* Ag2PbBiF8 (P-1, triclinic): ML-r2SCAN Drude plasma energy ħΩ_p 0.8 eV
* Sc2GaSi2 (C2/m, monoclinic): ML-r2SCAN Drude plasma energy ħΩ_p 2.8 eV
* CaIr2Ga3 (Cmcm, orthorhombic): ML-r2SCAN Drude plasma energy ħΩ_p 3.9 eV
* MnZr4S8 (R-3m, rhombohedral): ML-r2SCAN Drude plasma energy ħΩ_p 2.6 eV
* Mg3Zn2 (P4/mbm): ML-r2SCAN Drude plasma energy ħΩ_p 6.8 eV
* Pt5TaNi6 (Amm2): ML-r2SCAN, from the Fermi surface ⟨ω_p⟩ 3.5 eV
* Ca2NiIr3Sn4 (P-4m2, tetragonal): ML-r2SCAN Drude plasma energy ħΩ_p 3.7 eV
* IrCu2Zn (I-4m2, tetragonal): ML-r2SCAN Drude plasma energy ħΩ_p 5.6 eV
* LaAu8Bi3 (R3m, rhombohedral): ML-r2SCAN Drude plasma energy ħΩ_p 2.2 eV
* SrCaGa3 (Cmcm, orthorhombic): ML-r2SCAN Drude plasma energy ħΩ_p 3.2 eV
* DyRh2Al (Fm-3m, cubic): ML-r2SCAN Drude plasma energy ħΩ_p 2.8 eV
* Co2GaGe2 (C2/c): ML-r2SCAN Drude plasma energy ħΩ_p 2.4 eV
* MoSn3As6 (I-43m, cubic): ML-r2SCAN+rVV10 Drude plasma energy ħΩ_p 1.5 eV
* Ba6SiGe2Pd14 (R3m): ML-r2SCAN+rVV10 Drude plasma energy ħΩ_p 2.2 eV
* Ba2MgAu7 (P-4m2, tetragonal): ML-r2SCAN Drude plasma energy ħΩ_p 4.0 eV
* YPtAu (I4mm, tetragonal): ML-r2SCAN, from the Fermi surface ⟨ω_p⟩ 4.8 eV
* Tm3Ni6Ge2 (Im-3m, cubic): ML-r2SCAN Drude plasma energy ħΩ_p 1.8 eV
* ZrNi2Ge2 (P4/nmm): ML-r2SCAN Drude plasma energy ħΩ_p 4.0 eV
* Ca4As3 (I-43d, cubic): ML-r2SCAN+rVV10 Drude plasma energy ħΩ_p 2.0 eV
* Hf2CoIr (P4/mmm): ML-r2SCAN Drude plasma energy ħΩ_p 4.4 eV
* CrRh5Cu2 (I4/mmm, tetragonal): ML-r2SCAN Drude plasma energy ħΩ_p 5.0 eV
* Sc3SbTe3 (I4_132, cubic): ML-r2SCAN+rVV10 Drude plasma energy ħΩ_p 1.1 eV
* Nb2TiPd9 (P4/mmm, tetragonal): ML-r2SCAN Drude plasma energy ħΩ_p 2.9 eV
* AgIn4Sn (Fddd, orthorhombic): ML-r2SCAN Drude plasma energy ħΩ_p 6.8 eV
* Hf3Mg13In12Cu4Rh3 (Pm, monoclinic): ML-r2SCAN plasma energy ħω_p (r2SCAN) 3.4 eV
* Ba3Al2Sn4 (C2/m): ML-r2SCAN Drude plasma energy ħΩ_p 1.4 eV
* Ca8Hf3AlCu4 (Fm-3m, cubic): ML-r2SCAN+rVV10 Drude plasma energy ħΩ_p 1.9 eV
* Sr2Ni2Zn3 (C2/m, monoclinic): ML-r2SCAN Drude plasma energy ħΩ_p 4.0 eV
* Pd5HfSe (P4/mmm, tetragonal): ML-r2SCAN Drude plasma energy ħΩ_p 3.1 eV
* MgAg4Au4 (I4/mmm, tetragonal): ML-r2SCAN Drude plasma energy ħΩ_p 7.4 eV
* Ca4PdAgAu2 (R-3m, rhombohedral): ML-r2SCAN Drude plasma energy ħΩ_p 5.5 eV
* LaMg4Sn2 (P-6): ML-r2SCAN Drude plasma energy ħΩ_p 2.7 eV